Machine-learning estimates, not calculations

- GaSb, As(Ga)–Zn(Ga) center: ML-HSE06 E_bind (isolated defects minus complex) for As(Ga)^0 + Zn(Ga)^- → (As(Ga)-Zn(Ga))^- 0.07 eV
- ZrO2 (space group P21/c), Lu migration by the vacancy mechanism, monoclinic, on Zr's site, paired with a vacancy of Zr, charge -5: ML-HSE06 migration barrier 2.65 eV
- β-Si3N4 (space group P63/m), Ag on Si's site next to interstitial Li: ML-predicted HSE06 E_bind (isolated defects minus complex) for Ag(Si)^3- + Li(i)^+ → (Ag(Si)-Li(i))^2- 2.68 eV
- zincblende BAs, titanium diffusing interstitially, q = +2: ML-r2SCAN migration barrier 2.73 eV
- low quartz (SiO2), As(Si)–Be(Si) center: surrogate HSE06 E_bind (isolated defects minus complex) for As(Si)^- + Be(Si)^2- → (As(Si)-Be(Si))^3- -1.36 eV
- HfSiO4 (space group I41/amd), P(O)–Sn(Si) center: ML-estimated HSE06 (remark: shallow levels aren't counted) (5+/3+) charge transition level above the VBM 1.72 eV
- zinc-blende InP (space group F-43m), Ag on In's site next to Ga on In's site: estimated HSE06 (remark: shallow levels aren't counted) (0/−) charge transition level above the VBM 0.25 eV
- β-SiC, As(Si)–Bi(C) center: surrogate HSE06 (remark: shallow levels aren't counted) (2+/+) charge transition level above the VBM 1.42 eV